Estimated by a model fitted to DFT

Compound, Method, Remark, Interfacial work of separation [J/m2]
InP(110)/Rb₂PtCl₆(110) junction, ML-predicted r²SCAN+rVV10, -, 0.3
BiTi₈O₇(010)/LaBr₃(101̄0) junction, ML-predicted r²SCAN+rVV10, this method failed a lab check: work of separation, 0.6